* Mg(0001) on Ti-ended PbTiO3(100) (tetragonal perovskite structure): ML-r2SCAN+rVV10 with HSE06 band edges Schottky barrier to the conduction band 0.3 eV
* Ga5Hf10Mg3Zn2 (space group P4/mmm): ML-r2SCAN estimated band-gap energy 0.0 eV
* molybdenum(110)/Al-terminated γ-LiAlO2-structured lithium aluminate (101) interface: ML-r2SCAN+rVV10 (remark: this method failed a lab check) work of separation W_sep 2.1 J m-2
* AgGaSTe (space group Cc), (22-1) surface plane, from the bulk band edges: ML-r2SCAN+rVV10 valence band maximum below the vacuum level 5.5 eV